LaPt₂ (101̄2) surface in P6/mmm / ML-r2SCAN / E_surf: 1.2 J m-2
Rb₂PbUO₆ in Fm3̄m / ML-HSE06 / estimated band gap E_g: 3.0 eV
Zn₄Te₃Se in P4̄3m / an ML model of a calculation of effective masses (r2SCAN on HSE06's structure, without spin-orbit coupling) / average hole effective mass: 0.5 mₑ
BaBeCu4Ge2S8 in I-42m / ML-r2SCAN+rVV10 / estimated band gap E_g: 1.2 eV
Rb3AuF6 in R-3, (01-12) surface / ML-r2SCAN+U+rVV10 / VBM depth below vacuum: 5.9 eV
MoNi₂Rh₂ (111̄) surface in C2/m / ML-r2SCAN / E_vac − E_F: 4.5 eV
In₂PAs (001) surface in P4/nmm / ML-r2SCAN / E_vac − E_F: 4.8 eV
Sc₂O₃ (scandium oxide) in Ia3̄, migration of the oxygen vacancy, ion charge: -2, path: the easiest / ML-HSE06 on a learned potential's paths / diffusion energy barrier: 0.9 eV
film of Hf₅Ge₃(101̄0) (P6₃/mcm) on BaTiO₃(100) (P4mm) / ML-r2SCAN+rVV10 with HSE06 band edges (remark: this method failed a lab check) / n-SBH: 0.1 eV
I-42d AgAlSe2(110) on P2/c GdTaO4(010) / ML-r2SCAN+rVV10 with HSE06 band edges (remark: 4f levels left out) / valence-band offset (film minus the substrate): 3.1 eV
AgNb₀.₂₅Ta₀.₇₅O₃/YScO₃ interface on a (001) SrHf₀.₂₅Ti₀.₇₅O₃ substrate / an ML model of a dielectric-dependent hybrid+SOC (remark: this method failed a lab check) / conduction-band offset (second layer minus the first layer): 3.2 eV
Co(0001)/monolayer GaTe contact / ML-r2SCAN+rVV10 / work of separation without relaxation: 1.0 J m-2
Te₈H₆F₃N₅O₂ in P1̄ / ML-HSE06 / estimated band gap E_g: 1.8 eV
Ti₃VFe₈ (0001) surface in R3m / ML-r2SCAN / E_surf: 2.6 J m-2
AgAlSn in Cm / ML-HSE06 / estimated band gap E_g: 0.0 eV
SiGe₃I₁₆ in Cmcm / ML-r2SCAN+U+rVV10 / CBM effective mass: 1.0 mₑ
Na₂NiMn₂O₆ in Cmce / ML-r2SCAN+U / effective hole mass: 5 mₑ
Rb₂NdP₅O₁₅ in Cc / ML-r2SCAN / bulk modulus: 38 GPa
amorphous Lu72Si21Al7 oxide / ML-r2SCAN+rVV10 (remark: a learned potential made the glass) / modulus of elasticity in tension: 112 GPa
Sr₃Al₃Re₄Si₃C₂ in P6̄m2 / ML-r2SCAN (remark: without LO-TO splitting) / highest phonon wavenumber at q = 0 (without LO–TO splitting): 786 1/cm
Ca₂AgBi in P4/mmm / ML-r2SCAN+rVV10 / estimated band gap E_g: 0.0 eV
SrCuAs in P63/mmc, Co on Cu's site / ML-HSE06 (remark: further charges may be stable) / transition level ε(0/+) measured from the VBM: 0.0 eV
Ba₂LuTi₃O₈ in P4/mmm / ML-r2SCAN+U / bulk modulus: 156 GPa
Sc₅Se₆ (101̄) surface in C2/m / ML-r2SCAN / E_vac − E_F: 3.3 eV